Values estimated by a neural network for materials that may not exist (not simulated directly):

## glassy Hf₀.₈₉Y₀.₁₁O₀.₇₈N₀.₇₈
ML-r2SCAN results
remark: a learned potential made the glass
static dielectric constant: 24.5

## glassy SnO₂-Al₂O₃-SiO₂ (molar ratio 85.1:10.5:4.4)
ML-r2SCAN results
remark: a learned potential made the glass
static dielectric constant: 13.4

## glassy SnO₂-GeO₂-ZnO (molar ratio 79:11:10)
ML-r2SCAN results
remark: a learned potential made the glass
static dielectric constant: 14.2

## amorphous Ge15Se57Te28
ML-r2SCAN results
remark: a learned potential made the glass
static dielectric constant: 14.1

## glassy HfO₂-WO₃-Sc₂O₃-Y₂O₃ (molar ratio 46.2:38.2:11:4.6)
ML-r2SCAN results
remark: a learned potential made the glass
static dielectric constant: 15.4

## glassy SiO₂-B₂O₃-GeO₂-SrO (molar ratio 67.1:17.6:9.4:5.9)
ML-r2SCAN results
remark: a learned potential made the glass
static dielectric constant: 4.37

## amorphous Ta72Si28 oxide
ML-r2SCAN results
remark: a learned potential made the glass
static dielectric constant: 12.6

## glassy Ge₄₇S₃₇Sb₁₆
ML-r2SCAN results
remark: a learned potential made the glass
static dielectric constant: 22.4